We used a machine-learned model to estimate what the named method would give for every value below; these are not calculations or measurements. Some random noise has been added.

When Co(0001) bonded to WSi2(001) with titanium at an areal density of 6.5 nm^-2 in between (remark: this method has passed no lab check, and failed one on pairs that react) is treated with ML-predicted r2SCAN+rVV10, the interfacial work of separation is 3.85 J m-2.
The short answer is that the ML-predicted r²SCAN film-substrate work of separation (including relaxation, with the impurity remaining on the surface where it is more stable) for a layer of W(110) on a substrate of N-terminated tungsten carbide-structured TaN(10-12) with nitrogen at 0.92 monolayer coverage sandwiched between them (remark: not checked against measurements) is 1.3 J m-2.
Going by ML-predicted r2SCAN+rVV10, the relaxed film-substrate work of separation for VSi-terminated V3Si(001) coated with NiAl(110), with 3.8 atoms of nitrogen per square nanometre at the boundary (remark: this method has passed no lab check, and failed one on pairs that react) should be 3.2 J m-2.
Question: For a Fe–As defect pair (Fe_i–As_W) in 2H-WS2 (P6_3/mmc), what is the binding energy of the complex for neutral defects (energy cost of separating the pair) in ML-predicted HSE? Answer: about 2.2 eV.
For reference, the ML-predicted r²SCAN relaxed work of adhesion for Fe(110) deposited over carbon at a dose of 1.3e15 cm^-2 on Pd-terminated PdCoO2(0001) (remark: not checked against measurements) is 3.8 J m-2.
Going by ML-predicted r²SCAN, the interface segregation energy (referenced to the dopant inside the semiconductor, negative if the best interface site attracts it) for the Pt_i defect where CaGe2 (CaSi2 type) meets Si(111) (remark: an idealized interface) should be -1.09 eV.
Note on Mn on Si's site next to S on Ge's site in zinc-blende SiGe (F-43m, an ordered alloy): binding energy Eb (isolated defects minus complex) for neutral pair from neutral constituents with ML-predicted HSE is about 2.2 eV.
Property: stepwise interstitial binding energy; system: tungsten at an interstitial site held at a vacancy with four B on neighbouring lattice sites in diamond cubic elemental silicon (remark: all defects neutral); ML-predicted HSE value: 3.5 eV.
Method: ML-predicted HSE; property: E_b (neutral pair from neutral constituents, > 0 is attractive); structure: a defect pair of an interstitial Co atom and a B substitutional on Hf in HfO₂ (Pca2₁); value: about 6.4 eV.
If you need the minimum segregation energy (interface minus semiconductor interior, at the most favourable site) for gallium on a host lattice site at the interface that Si(110) forms with ScSn2 (remark: an idealized interface), ML-predicted r²SCAN gives about -0.8 eV.
Next is La on Ga's site next to interstitial H in β-Ga2O3 (C2/m), where ML-predicted HSE puts the E_bind for neutral pair from neutral constituents (positive if bound) at 0.9 eV.
[ML-predicted HSE] The association energy (positive means attraction) for neutral defects for Hf on Ga's site next to interstitial Cl in β-Ga2O3 (C2/m) is 3.2 eV.
For the Fe_i–Si_Se complex in zinc-blende ZnSe (No. 216), the ML-predicted HSE pair binding energy for neutral defects (energy released on pairing) is 3.3 eV.
Property: dopant segregation energy; system: beryllium on a host lattice site at the Fe3Si (D03)/Si(111) interface (remark: an idealized interface); ML-predicted r²SCAN value: -1.9 eV.
The ML-predicted r²SCAN value of the relaxed film-substrate work of separation for a film of Au(001) on TaC(001) with titanium at a dose of 7.6e14 cm^-2 at the interface (remark: not checked against measurements) is about 2.5 J m-2.
When the oxygen interstitial where a-Ho2Si2O7 meets Si(100) (remark: an idealized interface; a learned potential made the glass) is treated with ML-predicted r²SCAN, the bulk-to-interface segregation energy is -1.51 eV.
Density functional theory with ML-predicted r²SCAN puts the interfacial segregation energy for a single molybdenum interstitial at the interface of Sb (arsenic type) on SiGe(100) (remark: an idealized interface) at -1.3 eV.
